# Machine-learning estimates (not calculations)

Calculations on a C_As center in BaAs2 in Pc with ML-hybrid DFT (HSE06) (remark: further charges may be stable) yield an acceptor level (0/-1) above Ev of 0.58 eV.
Calculations on a Zr_i center in Zr3SnO8 in Fmm2 with ML-hybrid DFT (HSE06) (remark: further charges may be stable) yield an acceptor level (0/-1) above Ev of 4.44 eV.
Calculations on a N_Te center in AgCuZnSnTe4 in I-4 with ML-hybrid DFT (HSE06) (remark: further charges may be stable) yield an acceptor level (0/-1) above Ev of 0.04 eV.
Calculations on a N_S center in RhSnS in P21/c with ML-r2SCAN with HSE06 band edges (remark: further charges may be stable) yield an acceptor level (0/-1) above Ev of 0.11 eV.
Calculations on Cu on Ga's site in Zn2GaO2N in Cmc21 with ML-r2SCAN with HSE06 band edges (remark: further charges may be stable) yield an acceptor level (0/-1) above Ev of 2.07 eV.
Calculations on a P_Se center in Rb2Se2 in P-62m with ML-hybrid DFT (HSE06) (remark: further charges may be stable) yield an acceptor level (0/-1) above Ev of 1.58 eV.
With ML-DD-RSH-CAM, we obtain for a V_Se center in Ga2HgSiSe4 in Pmn21 (remark: further charges may be stable) an acceptor level (0/-1) above Ev of 1.41 eV.
With ML-hybrid DFT (HSE06), we obtain for Li on Hg's site in HgZn2Se3 in Cc (remark: further charges may be stable) an acceptor level (0/-1) above Ev of 0.01 eV.